Output of a DFT surrogate for materials that may not exist.

ML-DFT-r2SCAN gives Mg2Ga2O5 (P-3m1) a cohesive energy per atom with spin-orbit coupling (SOC) of 4.95 eV/atom.
ML-r2SCAN+U shifted to the HSE06 gap predicts that FMnO4S (P-1, #2) has a linear absorption coefficient (direct transitions, 589 nm) of 0.0 per μm.
ML-r2SCAN+rVV10 predicts that MnSe4Te (C2/m, #12) has a Poisson's ratio ν of 0.277.
ML-DFT-r2SCAN gives Tb2Pt4ZnSi3 (P-4m2) an ε″ (interband, 1.25 eV) of 21.1.
ML-r2SCAN with HSE06's shift predicts that amorphous Si18.5Ga13.1Ti3.9O64.5 (remark: a learned potential made the glass; this method failed a lab check) has a refractive index at 633 nm of 1.647.
ML-DFT-r2SCAN gives Ba2NbAl7 (P-4m2) an ε″ (interband, 0.5 eV) of 44.2.
ML-DFT-r2SCAN predicts that Ge8InMg2 (Immm, #71) has a density of states at the Fermi energy of 0.270 per eV per atom.
ML-r2SCAN with HSE06 band edges gives Co on Dy's site in DyGa3P4 (P-43m) (in the growth that favours it most) (remark: further charges may be stable) a formation energy E_f of the defect with charge +2 for a Fermi level at the top of the valence band of 2.08 eV.
ML-DFT-r2SCAN predicts that AlBa4Co3F4Ge4 (C2/m, #12) has a vibrational contribution to the free energy at 600 K of -157 meV atom⁻¹.
ML-DFT-r2SCAN gives PdScY2 (P4/mmm, #123) an interband ε_2 averaged over 800–2500 nm of 32.9.
ML-DFT-r2SCAN predicts that Au2Ge2Pr (I4/mmm, #139) has an ε″ (interband, 1 eV) of 28.8.
ML-r2SCAN+rVV10 gives Na4O5Rb2Zn2 (P4_2/mnm, #136) a mass per unit volume of 3.93 g/cm^3.
ML-DFT-r2SCAN predicts that CaAg2In3 (Immm) has a θ_Debye of 186 K.
ML-DFT-r2SCAN gives IrNi3Zr2 (P6_3/mmc, #194) an RMS Fermi velocity of 2.14 ×10⁵ m/s.
ML-DFT-r2SCAN gives GaPd5 (P-62m, #189) a ρλ product along the least favorable axis of 13.5 ×10⁻¹⁶ Ω m².
ML-DFT-r2SCAN gives CoHfNiPt (Pmmm, #47) a solar absorptance of an opaque sample of 43.5 %.